Output of a DFT surrogate for materials that may not exist.

| crystal | space group | case | functional | result |
|---|---|---|---|---|
| CsNaTiO3 | C2/c, No. 15 | temp. 300 K | ML-r²SCAN | median free path (heat carriers) 12.2 nm |
| Al5Co5NiPd | P4/mmm, No. 123 | - | ML-r²SCAN | size of the spin polarisation at Fermi level 0.8 % |
| Ca3P4 | Fdd2, No. 43 | - | ML-r²SCAN+rVV10 and r²SCAN | hole polaron mass 1.32 m_e |
| Mg2Sn3O8 | P-1, No. 2 | - | ML-r²SCAN | distance to the next valence band 0.041 eV |